compound & space group & case & method & κ$_{lat}$ without phonon-isotope scattering [W m-1 K-1] \\
\hline
LuRb$_{3}$P$_{2}$ & P2$_{1}$ & at 300 K & ML-r²SCAN+rVV10 & 0.64 \\
tetragonal Al$_{2}$As$_{4}$SiZn & #121 & temperature: 300 K & ML-r2SCAN & 33 \\